Surrogate-model predictions

compound	symmetry	case	method	remark	result
3C-SiC	-	substitutional As on the Si sublattice diffusing with a Si vacancy [+3]	surrogate r2SCAN	-	migration barrier 6.82 eV
HfSiO4	I41/amd	nearest-neighbour configuration of one H atom in an interstitial position and substitutional K on the Si site	ML-HSE06	-	pair binding energy for a Fermi level at the conduction band's bottom -0.58 eV
monoclinic HfO2	P21/c	Al_Hf-Re_Hf complex	ML-HSE06	-	complex binding energy with E_F at the host's own trapped hole's level -0.06 eV
α-quartz SiO2	-	P on the Si sublattice directly beside the Be_Si substitutional defect	estimated HSE06	-	binding energy for E_F pinned at mid-gap 2.49 eV
YF3	-	Se interstitial carrying total charge 0, orthorhombic	ML-estimated r2SCAN	-	energy barrier for diffusion (excluding formation) 0.6 eV
θ-Al2O3	C2/m	extra Be atom between lattice sites directly beside the C-on-O substitution	estimated HSE06	shallow levels aren't counted	+6/+5 level relative to the VBM 0.64 eV
diamond cubic Si	Fd-3m	Mn substituting for Si and a single Sn atom replacing Si on neighbouring sites	surrogate HSE06	-	binding energy of the 0 complex 0.19 eV
baddeleyite (ZrO2)	-	copper interstitial beside tungsten at a zirconium site	estimated HSE06	-	binding energy (positive if they attract) (W_Zr(-1) + Cu_i(-1) → W_Zr–Cu_i(-2)) 0.49 eV
tetragonal GeO2	-	Be_Ge-V_O pair	surrogate HSE06	-	binding energy of the 0 complex 2.65 eV
wurtzite BeO	-	Li occupying one Be site and Na at an interstitial site on neighbouring sites	surrogate HSE06	shallow levels aren't counted	transition level above valence band (0/-2) 9.02 eV
InP	F-43m	Cl(i) in the +3 charge state, zinc-blende	ML-predicted HSE06	-	migration barrier 1.61 eV
C	Fd-3m	O on C's site next to interstitial Cu	ML-predicted HSE06	-	binding energy (positive if they attract) (Fermi level at mid-gap) 2.59 eV